| Compound | Symmetry | Case | Method | Remark | Result |
|---|---|---|---|---|---|
| amorphous LuAsO4 gate dielectric on 4H-SiC | - | - | ML-r2SCAN with hybrid band edges | a learned potential made the glass; this method failed a lab check | CBO (LuAsO4 relative to 4H-SiC) 0.43 eV |
| tetragonal ZrIn6Ga4Sn11 | I4/mmm | - | ML-DFT-r2SCAN | - | elastic shear modulus 10.7 GPa |
| rhombohedral LaTiN2 | R-3m | - | ML-DFT-PBEsol | - | electrical resistivity at 300 K 36.3 μΩ·cm |
| monolayer ZrNCl on TaSe2 | - | - | ML-r2SCAN+rVV10 with HSE06 band edges | this method failed a lab check | Schottky barrier Φ_n 0.99 eV |
| amorphous Al0.9Sn0.1O1.13N0.28 gate dielectric on InAs | - | - | ML-r2SCAN with hybrid band edges | a learned potential made the glass; this method failed a lab check | CBO (Al0.9Sn0.1O1.13N0.28 relative to InAs) 2.40 eV |
| Co(0001) on IrO2(110) (rutile structure) | - | - | ML-r2SCAN+rVV10 | this method failed a lab check | interface separation energy 2.90 J/m2 |
| Sn–In0.3125Al0.6875As0.25P0.75 heterointerface on a (001) InP substrate | - | - | ML-HSE06 + SOC | this method failed a lab check | conduction band step from Sn to In0.3125Al0.6875As0.25P0.75 -0.07 eV |
| Y3Hf22Sc2Sn3N32 | R-3m | (10-14) surface | an ML model of the study of adsorption in HSE06+D4 (starting from r2SCAN's structures) | - | CO adsorption energy (HSE06+D4) -1.62 eV |